Approximate values from a learned model

ML-r²SCAN+rVV10 run on Zr2Si(001) [I4/mcm]/Al(111) [Fm-3m] stack (remark: this method failed a lab check) finished: work of separation = 3.38 J/m2